Estimates, from a fitted model

Columns: ML-estimated highest Raman-active frequency [meV]; ML-estimated formation enthalpy [eV/atom]
Zr1.0104Si0.9126Ge0.0583As0.0073Pt0.0097O4 = 120 -3.5
monoclinic Rh1 Sb1 Se1 [#15] = 32 -0.63
Li1 Na1 O2 = 100 -1.5
Cr4 Mg2 Nd3 O20 P3 = 130 -3.0
Fe2.37Ti0.63O4 = 85 -2.0
Fe1 O4 P2 = 140 -1.9
Ce1 Cl5 K2 = 31 -2.5
Br14 Cs4 Pb2 Sr3 = 20 -1.9